Predictions of a model fitted to DFT for known or invented materials

When ZnAgPS4 (I-4) is calculated with ML-r2SCAN meta-GGA, the hole mass is 1.44 m_e.

We ran ML-r²SCAN+rVV10 on Pt3Sn(111) on NaF(110) (rock salt structure) (remark: this method failed a lab check) and found that its work of separation is 0.65 J/m².

When an amorphous SiO2/HfO2 gate stack with 75% Nd–25% Mg oxide dipole layer is calculated with ML-r2SCAN meta-GGA (remark: a learned potential made the glass; this method failed a lab check; the HfO2 is largely crystalline), the threshold shift is -0.543 V.

When the Pt–Fe exchange defect in Pt3Fe5B2 (P4/mbm) (charge: 0) is calculated with ML-r2SCAN meta-GGA, the energy to exchange two nearby atoms is 0.59 eV.

We ran ML-HSE06 hybrid DFT on the hafnium self-interstitial in HfGe3O8 (Immm) (remark: further charges may be stable) and found that its transition level above valence band (+1/0) is 3.98 eV.

We ran ML-r²SCAN+rVV10 on Sn2Ba5Te2 (Cmce) and found that its mean electron mass is 1.08 m_e.

When La3ScS6 (P21/c) is calculated with ML-r²SCAN+rVV10, the estimated band gap is 2.18 eV.

We ran ML-DD-r²SCANH with spin-orbit coupling on AlSiCN (P3m1) and found that its estimated band gap is 5.15 eV.

We ran ML-r²SCAN+rVV10 with HSE06 band edges on Pbcn FeAl3Si2 (001)/F-43m AlSb (100) (remark: this method failed a lab check) and found that its electron barrier is 1.05 eV.

When Ac2CeK3Se6 (C2/m) is calculated with an ML model of an optimally tuned hybrid with spin-orbit coupling, the estimated band gap is 3.73 eV.

When Al3FeZrSc (R3m) is calculated with ML-r2SCAN meta-GGA, the shear modulus is 82 GPa.

We ran ML-r2SCAN meta-GGA on SnPtDyN (P4/nmm) and found that its energy of formation is -1.04 eV/atom.